Estimates, from a fitted model

For each compound: ML-estimated highest phonon frequency ω_max [cm⁻¹]; ML-estimated thermal conductivity [W/(m K)]; ML-estimated tensile modulus [GPa]; ML-estimated bulk modulus [GPa]
FeAu4Cl6O: 560 1.0 23.4 27.5
DyInO3: 620 9 172 165
MgHg2Te3: 260 0.79 35.7 38.6
F2: 1100 2.3 8.9 4.01
Li4BeP2: 680 4.5 64 35.9
CoGeN2: 810 26 257 189
In2NiO4: 660 7.1 159 178
LuSrAsO: 450 2.9 112 78
Te6Pb3WO20: 870 1.0 64 47.9
NdAl3H12O12: 3300 2.2 98 69
YSbO4: 760 5.6 176 158
Rb3VSe4: 370 0.73 17.0 16.8
BaPr2SiO6: 860 1.9 142 116
LaTlGe3O9: 880 2.1 103 107
lithium persulfide: 520 2.5 49.6 31.8
Li6La3As5: 360 3.1 97 53
AlIr3F15: 760 2.3 45.2 31.5
NdY5Ga3H3O15: 1500 2.6 166 140
LuH1.96C0.01N0.01: 1300 42 140 86
InTe2: 170 0.74 34.8 26.5
VAg(YSe3)2: 280 0.64 64 59
Na6Be8Se11: 590 2.6 53 37.8
Mg2FePb2I4Br6: 270 0.56 21.9 18.3
SiAg2F6: 780 1.0 30.0 45.1
K2LiMn(CN)6: 2100 2.0 29.0 23.6
Co2SnC8O8 [P21/c]: 2000 4.5 32.5 26.4
CsRbReH9: 2000 1.3 18.2 13.6
K2NaAlCl6: 400 1.0 29.4 22.9
Ni3Se0.6S3.4 [Fd-3m]: 370 8 114 100
CaH2WO5: 2300 2.2 71 54
YPdP: 280 3.1 148 119
CuS2I: 390 2.1 36.8 30.5